All results below come from a machine-learned surrogate that estimates what the named method would give; none is a calculation or measurement. Some random noise has been added.

For a system consisting of bulk hexagonal BN with the P-on-N substitution sitting right next to Se substituting for N (remark: all defects neutral), the ML-HSE06 pair binding energy is 1.33 eV.
Note on zinc-blende ZnTe with C at a site normally held by Zn sitting right next to one As atom in place of a host Te atom: binding energy (energy released when two neutral defects form a neutral pair) with ML-HSE06 is about 1.8 eV.
The short answer is that the ML-HSE06 neutral-pair binding energy (positive when the pair is more stable than its separate neutral parts) for one Sr atom in place of a host C atom and an extra Zr atom between lattice sites side by side in C is 7.7 eV.
The table lists the ML-HSE06 complex binding energy (sum of the two neutral formation energies minus that of the neutral pair) for one As atom in place of a host O atom directly beside S substituting for O in LaAlO3 as 0.7 eV.
The binding energy (separated minus paired, all defects neutral) obtained with ML-HSE06 for a pair of adjacent defects in CeO2 comprising substitutional Ag on the Ce site and the Nb_i defect is 4.75 eV.
